monoclinic Ra$_5$Al$_4$O$_{10}$F$_2$ (space group C2/c, #15) / ML-r²SCAN / electronic permittivity: 3.1
KInAs2S7 (space group C2) / ML-r²SCAN / electronic permittivity: 5.0
tetragonal Zn$_2$GeSnP$_4$ (space group I-4, #82) / ML-HSE / electronic permittivity: 10
triclinic MgBVMo$_3$O$_{14}$ (space group P-1, #2) / ML-HSE06, on the structure from r2SCAN+U / electronic permittivity: 3.4
CaNdAlO4 (space group I4mm) / ML-r²SCAN / electronic permittivity by r2SCAN: 3.9
cubic calcium gadolinium oxide (CaGd$_2$O$_4$) (space group Fd-3m, #227) / ML-r2SCAN and HSE06 / electronic permittivity: 3.5
monoclinic yttrium bismuth oxide (YBiO$_4$) (space group P2/c, #13) / ML-r²SCAN / electronic permittivity: 5.7
cubic SrLi$_3$Eu$_2$H$_{18}$Ir$_3$ (space group F-43m, #216) / ML-HSE / electronic permittivity: 4.2
monoclinic Cs$_{16}$Nd$_2$Ta$_{12}$WO$_{44}$ (space group P2$_1$, #4) / ML-r²SCAN / electronic permittivity by r2SCAN: 3.1
trigonal magnesium platinum tungsten oxide (MgPtWO$_6$) (space group P-31c, #163) / ML-HSE / electronic permittivity: 5.1
trigonal CdSi$_{20}$As$_2$ (space group P-3m1, #164) / ML-HSE / electronic permittivity: 11
triclinic lanthanum yttrium hafnium nitride (LaYHf$_6$N$_{10}$) (space group P-1, #2) / ML-r²SCAN / electronic permittivity by r2SCAN: 8
hexagonal NaHg$_2$O$_2$Cl (space group P6$_2$22, #180) / ML-r²SCAN / electronic permittivity: 4.0
Ba4O3H2 (space group Cmce) / ML-HSE / electronic permittivity: 3.7
orthorhombic SrBi$_2$Se$_2$S$_2$ (space group F222, #22) / ML-r²SCAN / electronic permittivity by r2SCAN: 11
Ba2Ca2Te2SeS (space group P42nm) / ML-HSE / electronic permittivity: 5.2
monoclinic barium tungsten oxide (Ba$_3$W$_2$O$_9$) (space group C2/c, #15) / ML-HSEsol / electronic permittivity: 4.1
orthorhombic RbAs$_4$N$_7$ (space group Pnma, #62) / ML-HSE / electronic permittivity: 4.4
monoclinic TlAlSiO$_4$ (space group C2/m, #12) / ML-r2SCAN and r2SCAN+rVV10 / electronic permittivity: 3.1
Sr3GaN3 (space group Cmce) / ML-HSE / electronic permittivity: 5.5
triclinic SiNOF$_5$ (space group P1, #1) / ML-r2SCAN and r2SCAN+rVV10 / electronic permittivity: 2.0
Cu2CdGeTe2S2 (space group C2) / ML-r²SCAN / electronic permittivity: 11
triclinic gold aluminum telluride (AuAlTe$_2$) (space group P-1, #2) / ML-HSE06, on the structure from r2SCAN+D4 / electronic permittivity in HSE06: 7.3
monoclinic yttrium aluminum thallium fluoride (YAlTl$_2$F$_{12}$) (space group C2/c, #15) / ML-r²SCAN / electronic permittivity: 2.5